Predictions of a model fitted to DFT for materials that may not exist (not first-principles results):

a-Al₀.₄₅Ca₀.₂₆Zr₀.₁₅Ta₀.₁₄O₁.₅₈ / ML-r2SCAN+rVV10 (remark: a learned potential made the glass) / density: 4.37 g/cm³
a-La₀.₄₉Al₀.₄₄Zr₀.₀₇O₁.₅₃ / ML-r2SCAN+rVV10 (remark: a learned potential made the glass) / density: 5.08 g/cm³
amorphous aluminum silicon boron oxynitride (Al₀.₅₁Si₀.₃₅B₀.₁₄O₀.₆₇N₀.₆₇) / ML-r2SCAN+rVV10 (remark: a learned potential made the glass) / density: 2.88 g/cm³
amorphous Fe27Pt41B32 / ML-r2SCAN (remark: a learned potential made the glass) / density: 12.89 g/cm³